According to ML-r2SCAN+rVV10, C13H16N2Bi (P-1) has a conduction-band effective mass of 3.7 m0.

According to ML-r2SCAN+rVV10 with HSE06 band edges, single-layer MoSSe (S side down)/Td-MoTe2 (remark: this method failed a lab check) has a Schottky barrier to the conduction band of 0.42 eV.